Within ML-DFT (r2SCAN), the (101̄1) BaAs₂O₆ surface (space group P3̄1m) is found to have an ionization energy of 7.03 eV.
Within ML-r²SCAN+rVV10, the (001) Ra₂Ga₂Se₅ surface (space group Pbca) is found to have an ionization energy of 4.76 eV.
Within ML-DFT (r2SCAN), the (110) NaAlTe₂ surface (space group I4/mcm) is found to have an ionization energy of 4.16 eV.
the (100) ZrTi₄Ge₃O₁₆ surface (space group Amm2) was studied in ML-DFT (r2SCAN), where its ionization energy equals 7.86 eV.
Within ML-r²SCAN+rVV10, the (010) Li₄BeAl₆SiO₈N₄ surface (space group Pmn2₁) is found to have an ionization energy of 4.93 eV.
the (110) Ba₂ScAsO₆ surface (space group Fm3̄m) was studied in ML-DFT (r2SCAN), where its ionization energy equals 5.94 eV.
Within ML-r²SCAN+rVV10, the (001) YInCl₆ surface (space group C2) is found to have an ionization energy of 8.44 eV.
the (110) Rb₅Nb₂S₄Br₉ surface (space group Immm) was studied in ML-r²SCAN+rVV10, where its ionization energy equals 5.01 eV.
Within ML-r²SCAN+rVV10, the (100) Na₃SnPb₂Br₃Cl₆ surface (space group P1̄) is found to have an ionization energy of 6.36 eV.
Within ML-r²SCAN+rVV10, a (201)-oriented surface of TlO(TeO₄) (space group P4₂/nmc) is found to have an ionization energy of 7.40 eV.
Within ML-r²SCAN+U+rVV10, the (010) CoTaO₄ surface (space group P2/c) is found to have an ionization energy of 7.17 eV.
the (112̄) Y₅Ta₂O₁₂ surface (space group C2/m) was studied in ML-DFT (r2SCAN), where its ionization energy equals 2.93 eV.
Within ML-r²SCAN+rVV10, the (101) LaMgP₂ surface (space group P2₁/c) is found to have an ionization energy of 3.80 eV.
Within ML-r²SCAN+rVV10, the (101) surface of AlHSe (space group Pbca) is found to have an ionization energy of 6.35 eV.
Within ML-r²SCAN+rVV10, the (100) surface of CsTlSeO4 (space group I-4) is found to have an ionization energy of 6.54 eV.
Within ML-DFT (r2SCAN), the (011̄5) CaIn₂TiO₆ surface (space group R3) is found to have an ionization energy of 6.11 eV.
the (101̄0) KAl₃Ge₂O₉ surface (space group P6₃/mmc) was studied in ML-DFT (r2SCAN), where its ionization energy equals 6.11 eV.
The (01-11) surface of La2CdO4 (space group P-3m1) was studied in ML-DFT (r2SCAN), where its ionization energy equals 5.09 eV.
Within ML-DFT (r2SCAN), the (116) surface of TlAlP2 (space group P-4m2) is found to have an ionization energy of 5.45 eV.
the (100) FrPaO₃ surface (space group Pm3̄m) was studied in ML-DFT (r2SCAN), where its ionization energy equals 4.14 eV.
The (100) surface of Mg5In4Ge2Bi2N8 (space group P-1) was studied in ML-r²SCAN+rVV10, where its ionization energy equals 4.21 eV.
Within ML-r²SCAN+rVV10, the (120) surface of BAl4As5 (space group I-4) is found to have an ionization energy of 5.41 eV.
Within ML-DFT (r2SCAN), the (010) YCoFeO₅ surface (space group P2₁/c) is found to have an ionization energy of 5.91 eV.
Within ML-r²SCAN+rVV10, the (100) InAl₄As₅ surface (space group I4̄) is found to have an ionization energy of 5.55 eV.
Within ML-r²SCAN+rVV10, the (111) Cs₃GaSiAs₂ surface (space group I4/mmm) is found to have an ionization energy of 2.07 eV.
The (010) surface of LiLa4PdO8 (space group Cmmm) was studied in ML-DFT (r2SCAN), where its ionization energy equals 4.47 eV.
the (001) Pr₂O₂S surface (space group I4/mmm) was studied in ML-DFT (r2SCAN) (remark: 4f levels left out), where its ionization energy equals 6.34 eV.
Within ML-r²SCAN+rVV10, the (110) surface of RuBi4Cl2 (space group P-42c) is found to have an ionization energy of 4.79 eV.
Within ML-r²SCAN+rVV10, the (101) surface of Cs2Se2O5 (space group P21/m) is found to have an ionization energy of 5.32 eV.
Within ML-DFT (r2SCAN), the (001) surface of Ca3MgSi2O8 (space group C2/c) is found to have an ionization energy of 5.86 eV.
The (001) surface of Ca5TeO4 (space group I4/m) was studied in ML-DFT (r2SCAN), where its ionization energy equals 3.94 eV.
the (011) Rb₂Sb₂O(PO₄)₂ surface (space group P1̄) was studied in ML-DFT (r2SCAN), where its ionization energy equals 5.63 eV.